Surrogate-model predictions

Task: estimate the ML-DFT-HSE06 result for a Be–Li defect pair (Be_i–Li_i) in quartz (silica) [P3_221, No. 154] (remark: shallow levels aren't counted).
Answer: transition level above valence band (+3/+1) 3.76 eV

Task: estimate the estimated DFT-HSE06 result for an interstitial Cr atom neighboring an interstitial vanadium atom in monoclinic hafnium oxide [P2_1/c, No. 14] (remark: shallow levels aren't counted).
Answer: transition level above valence band (+5/+4) 2.02 eV

Q: What does ML-predicted DFT-HSE06 give for B on Mg's site next to Cd on Mg's site in MgO [Fm-3m] (remark: shallow levels aren't counted)?
A: The transition level above valence band (-1/-2) is 6.3 eV.

Q: What does estimated DFT-HSE06 give for a Fe–Re defect pair (Fe_Al–Re_Al) in corundum (alumina) (remark: shallow levels aren't counted)?
A: The transition level above valence band (+2/+1) is 2.67 eV.

Task: estimate the estimated DFT-HSE06 result for a Ga–Y defect pair (Ga_Be–Y_Be) in bromellite (beryllium oxide) (remark: shallow levels aren't counted).
Answer: transition level above valence band (-2/-4) 9.44 eV

Q: What does ML-predicted DFT-HSE06 give for Ta on Zr's site next to Ti on Zr's site in monoclinic ZrO2 [P21/c] (remark: shallow levels aren't counted)?
A: The transition level above valence band (+2/+1) is 0.21 eV.

Task: estimate the ML-estimated DFT-HSE06 result for a Sn–Sr defect pair (Sn_La–Sr_La) in rhombohedral lanthanum aluminate (remark: shallow levels aren't counted).
Answer: transition level above valence band (+1/0) 0.25 eV

Q: What does estimated DFT-HSE06 give for a Ca–Cu defect pair (Ca_In–Cu_In) in bixbyite indium oxide [Ia-3, No. 206] (remark: shallow levels aren't counted)?
A: The transition level above valence band (0/-1) is 1.08 eV.